Surrogate-model predictions

When migration of interstitial hafnium in AlN (P63mc) (wurtzite, charge 0) is calculated with ML-HSE06, the migration barrier is 1.74 eV.
We ran surrogate r2SCAN on H in interstitial configuration [-1] in ZnO (wurtzite) and found that its diffusion barrier is 1.03 eV.
We ran ML-estimated r2SCAN on the +4 state of interstitial Re in HfO2 (monoclinic) and found that its kinetic barrier to long-range diffusion is 2.78 eV.
When interstitial Sb carrying total charge +3 in orthorhombic YF3 is calculated with ML-estimated r2SCAN, the migration energy is 1.6 eV.